{"formula": "Li3Se4Ta", "sg": "Pnma", "xc": "ML-r2SCAN+rVV10", "m*_DOS,h [m0]": 2.85}